Surrogate-model predictions

corundum (Al2O3), Fe occupying one Al site and Mg occupying one Al site on neighbouring sites | ML-predicted HSE06 (remark: shallow levels aren't counted) | ε(0/-1) referenced to the valence band edge 1.68 eV
monoclinic ZrO2, Sc_Zr-Co_i complex | estimated HSE06 (remark: shallow levels aren't counted) | thermodynamic charge transition level (-1/-2) from the valence band 5.01 eV
4H-SiC (P63mc), N substituting for C and the Pd-on-C substitution on neighbouring sites | estimated HSE06 (remark: shallow levels aren't counted) | ε(0/-1) − E_V 2.32 eV
HfO2 (Pca21), F-on-O substitution and the Te_O substitutional defect on neighbouring sites | ML-HSE06 (remark: shallow levels aren't counted) | transition level above valence band (-1/-3) 5.64 eV